Calculated results with some random noise added

## HfO2 (Pca21), Zr on Hf's site next to a vacancy of Hf
approximate HSE06 hybrid DFT results
remark: the host may rearrange around Zr_Hf–v_Hf(-1); Zr_Hf–v_Hf can rearrange into a lower defect; the host may rearrange around v_Hf(-1); v_Hf can rearrange into a lower defect
Eb for (Zr_Hf–v_Hf)⁻ formed from Zr_Hf⁰ + v_Hf⁻ (> 0 is attractive): 0.24 eV

## 4H-carborundum (P63mc, #186), Ga–F complex (Ga_Si–F_i)
approximate HSE06 hybrid DFT results
Eb for (Ga_Si–F_i)⁰ formed from Ga_Si⁻ + F_i⁺ (> 0 is attractive): 0.7 eV

## wurtzite gallium mononitride (P63mc, #186), Fe–Sn complex (Fe_Ga–Sn_Ga)
approximate HSE06 hybrid DFT results
(+/0) CTL above the VBM: 2.09 eV

## cubic elemental silicon (Fd-3m, #227), Ca_i migration, diamond-cubic, q = +2
approximate r2SCAN meta-GGA results
migration barrier in all three dimensions: 1.47 eV

## α-aluminum(III) oxide, F–Ti complex (F_O–Ti_Al)
approximate HSE06 hybrid DFT results
Eb for neutral pair from neutral constituents (> 0 is attractive): 2.31 eV

## monoclinic ordered Hf0.5Zr0.5O2 (Pc, #7), Al–N complex (Al_Zr–N_O), ordered alloy structure
approximate HSE06 hybrid DFT results
Eb for (Al_Zr–N_O)³⁺ formed from Al_Zr⁻ + N_O⁴⁺ (> 0 is attractive): 2.92 eV

## beta-gallium sesquioxide (C2/m, #12), Be–Be complex (Be_Ga–Be_Ga)
approximate HSE06 hybrid DFT results
Eb for Fermi energy at mid-gap (> 0 is attractive): -0.2 eV

## cubic yttrium sesquioxide, Zr–O complex (Zr_Y–O_i)
approximate HSE06 hybrid DFT results
(-/2-) CTL below the CBM: -0.21 eV

## monoclinic zirconium(IV) oxide, F–Ga complex (F_O–Ga_Zr)
approximate HSE06 hybrid DFT results
(0/2-) CTL above the VBM: 4.89 eV

## cubic carbon (Fd-3m, #227), N–O complex (N_C–O_C)
approximate HSE06 hybrid DFT results
Eb for Fermi energy at the valence band edge (> 0 is attractive): 1.14 eV

## B4 zinc monoxide, N–Sn complex (N_O–Sn_Zn)
approximate HSE06 hybrid DFT results
Eb for neutral pair from neutral constituents (> 0 is attractive): 2.37 eV

## InGaZnO4 (P2/m), Sn migration by the interstitial mechanism, ordered crystalline, charge +2
approximate r2SCAN meta-GGA results
remark: r2SCAN's barrier changed by -0.48 eV from the smaller supercell to the larger, so it may not be converged in the cell's size; In r2SCAN a form with the displaced host atom further from the guest, or the host further rearranged, lies up to 0.3 eV below the lowest compact form
migration energy barrier along the [0 1 0] direction: 1.47 eV

## β-trisilicon tetranitride, Mg–O complex (Mg_Si–O_N)
approximate HSE06 hybrid DFT results
Eb for (Mg_Si–O_N)⁺ formed from Mg_Si⁰ + O_N⁺ (> 0 is attractive): 1.38 eV

## zinc-blende gallium monoarsenide (F-43m, #216), Cu–Sn complex (Cu_Ga–Sn_Ga)
approximate HSE06 hybrid DFT results
Eb for neutral pair from neutral constituents (> 0 is attractive): 1.5 eV